tetragonal AlInAs2(112) [zincblende (110)] contacted by cubic ScPt3(110) by ML-r²SCAN+rVV10 with HSE06 band edges (remark: this method failed a lab check) -> barrier height ΦBn 0.72 eV
cubic SrF2(111) contacted by tetragonal TaO2(100) by ML-r²SCAN+rVV10 with HSE06 band edges (remark: this method failed a lab check) -> barrier height ΦBn 2.15 eV
orthorhombic Y3TaO7(110) contacted by orthorhombic CaAg(010) by ML-r²SCAN+rVV10 with HSE06 band edges (remark: this method failed a lab check) -> barrier height ΦBn 0.50 eV
orthorhombic AlGaN2(010) [wurtzite (10-10)] contacted by cubic Fe(110) by ML-r²SCAN+rVV10 with HSE06 band edges (remark: this method failed a lab check) -> barrier height ΦBn 1.94 eV
cubic Cu3TaSe4(110) contacted by tetragonal MoSi2(110) by ML-r²SCAN+rVV10 with HSE06 band edges (remark: this method failed a lab check) -> barrier height ΦBn 1.22 eV
rhombohedral NiCl2(0001) contacted by hexagonal Tm(0001) by ML-r²SCAN+rVV10 with HSE06 band edges (remark: this method failed a lab check; 4f levels left out) -> barrier height ΦBn 1.18 eV
AlTe(20-1) [C2/m] contacted by hexagonal Tc(0001) by ML-r²SCAN+rVV10 with HSE06 band edges (remark: this method failed a lab check) -> barrier height ΦBn 0.87 eV
tetragonal Ca4As2O(001) contacted by cubic YB12(110) by ML-r²SCAN+rVV10 with HSE06 band edges (remark: this method failed a lab check) -> barrier height ΦBn 0.75 eV
P-62m Pt2Ge(11-21) on F-43m BN(110) by ML-r²SCAN+rVV10 with HSE06 band edges (remark: this method failed a lab check) -> barrier height ΦBn 3.08 eV
tetragonal SrF2(101) contacted by face-centered cubic Th(111) by ML-r²SCAN+rVV10 with HSE06 band edges (remark: this method failed a lab check) -> barrier height ΦBn 1.55 eV
P6/mmm TaB2(10-11) on P4/nmm LaCuOSe(102) by ML-r²SCAN+rVV10 with HSE06 band edges (remark: this method failed a lab check) -> barrier height ΦBn 1.69 eV
trigonal MgCl2(0001) contacted by hexagonal Hf2S(0001) by ML-r²SCAN+rVV10 with HSE06 band edges (remark: this method failed a lab check) -> barrier height ΦBn 1.71 eV
tetragonal Cu2HgGeS4(103) contacted by body-centered cubic Ta(100), lattice match 2 by ML-r²SCAN+rVV10 with HSE06 band edges (remark: this method failed a lab check) -> barrier height ΦBn 0.47 eV
tetragonal ZnSnAs2(110) contacted by 3C-Ag(111) by ML-r²SCAN+rVV10 with HSE06 band edges (remark: this method failed a lab check) -> barrier height ΦBn 0.21 eV
chalcopyrite-type CuPN2(100) contacted by cubic HfN(100), lattice match 2 by ML-r²SCAN+rVV10 with HSE06 band edges (remark: this method failed a lab check) -> barrier height ΦBn 2.17 eV
rhombohedral YOF(0001) contacted by hexagonal NbN(10-10), lattice match 2 by ML-r²SCAN+rVV10 with HSE06 band edges (remark: this method failed a lab check) -> barrier height ΦBn 4.18 eV
R-3m SrSn2As2(0001) on Fm-3m LiBr(100) by ML-r²SCAN+rVV10 with HSE06 band edges (remark: this method failed a lab check) -> barrier height ΦBn 2.80 eV
cubic ZnS(111)A contacted by tetragonal Sn(101) by ML-r²SCAN+rVV10 with HSE06 band edges (remark: this method failed a lab check) -> barrier height ΦBn 1.72 eV
Fm-3m VN(100) on Pmc21 AlGaN2(100) [wurtzite (11-20)] by ML-r²SCAN+rVV10 with HSE06 band edges (remark: this method failed a lab check) -> barrier height ΦBn 1.93 eV
monoclinic HfZrO4(001) [ferroelectric hafnia (100)] contacted by hexagonal Tm(10-10) by ML-r²SCAN+rVV10 with HSE06 band edges (remark: this method failed a lab check; 4f levels left out) -> barrier height ΦBn 1.04 eV
columbite-type CaNb2O6(100) contacted by Mn5Si3-type Y5Si3(10-10) by ML-r²SCAN+rVV10 with HSE06 band edges (remark: this method failed a lab check) -> barrier height ΦBn 0.55 eV
rhombohedral AlF3(10-14) contacted by cubic SrHg(100) by ML-r²SCAN+rVV10 with HSE06 band edges (remark: this method failed a lab check) -> barrier height ΦBn 2.13 eV
tetragonal ZnGeP2(110) contacted by TaN(10-11) [P-6m2] by ML-r²SCAN+rVV10 with HSE06 band edges (remark: this method failed a lab check) -> barrier height ΦBn 1.12 eV
rhombohedral NaN3(01-12) contacted by cubic Pd3Sn(100) by ML-r²SCAN+rVV10 with HSE06 band edges (remark: this method failed a lab check) -> barrier height ΦBn 2.89 eV